These notes report only estimates from a machine-learned model of what the named methods would give, not calculations or measurements. Some random noise has been added.

Evaluating the segregation energy per atom (most stable interface position minus a position inside the semiconductor) for S at an interstitial site at the plane of contact between Pt2Ge (Fe2P type) and Si(001) (remark: an idealized interface) with estimated r2SCAN gives -2.24 eV.
Checked the estimated r2SCAN bulk-to-interface transfer energy (dopant energy at the best interface site minus that in the semiconductor) for the amorphous TiZrO4/Ge(001) interface with the Cr_i defect (remark: an idealized interface; a learned potential made the glass) and got -2.04 eV.
The segregation energy (final minus initial energy as the dopant leaves the semiconductor interior for the best interface site) for the PtGe/Si(111) interface with an extra Nb atom between lattice sites (remark: an idealized interface), according to estimated r2SCAN, is -2.0 eV.
Estimated segregation energy (minimum dopant energy over interface sites minus its energy within the semiconductor) for substitutional N on the Si site where Pt2Si (ThH2 type) meets SiGe(001) (remark: an idealized interface) (estimated r2SCAN): 0.5 eV.
For a system consisting of interstitial S where Hf5Si3 meets Ge(001) (remark: an idealized interface), the estimated r2SCAN segregation energy (dopant energy at the best interface site minus that inside the semiconductor) is -2.4 eV.
Property: interfacial dopant segregation energy; system: Si on a host lattice site at the interface of Zr5Si3 on Ge(110) (remark: an idealized interface); estimated r2SCAN value: 0.1 eV.
Turning to the Li_i defect at the interface of amorphous Ga0.9Al0.1O1.5 on Si(001) (remark: an idealized interface; a learned potential made the glass), the estimated r2SCAN segregation energy (minimum dopant energy over interface sites minus its energy within the semiconductor) amounts to -2.2 eV.
The dopant segregation energy (best interface site relative to the semiconductor interior, negative if the interface is preferred) that estimated r2SCAN assigns to the CrGe/Si(111) interface with a single Al interstitial (remark: an idealized interface) is about -2.1 eV.
System: substitutional Be at an interface site in the ScRh/Si(001) stack (remark: an idealized interface); functional: estimated r2SCAN; segregation energy per dopant atom: -1.4 eV.
Our estimated r2SCAN estimate of the segregation energy (dopant energy at the best interface site minus that inside the semiconductor) for interstitial Cu sitting between the amorphous Al0.9Mg0.1O1.45 film and the SiGe(001) surface (remark: an idealized interface; a learned potential made the glass) is about -1.0 eV.
In estimated r2SCAN, the interface segregation energy (referenced to the dopant inside the semiconductor, negative if the best interface site attracts it) associated with BaGe6 on Si(001) with Ge substituting for Si at the interface (remark: an idealized interface) is -0.4 eV.
Estimated r2SCAN puts the segregation energy (minimum dopant energy over interface sites minus its energy within the semiconductor) for a single Co interstitial at the interface of Si(001) with an overlayer of amorphous Al2Mg2O5 (remark: an idealized interface; a learned potential made the glass) at -0.81 eV.
At the estimated r2SCAN level, the bulk-to-interface transfer energy (dopant energy at the best interface site minus that in the semiconductor) for the Ti_i defect at the plane of contact between NbB2 (AlB2 type) and Ge(001) (remark: an idealized interface) is about -3.1 eV.
Property: solute segregation energy (energy with the dopant at its preferred interface site less that with it in the semiconductor); system: TaNi3 on Si(001) with one Zn atom in an interstitial position at the interface (remark: an idealized interface); estimated r2SCAN value: about -2.2 eV.
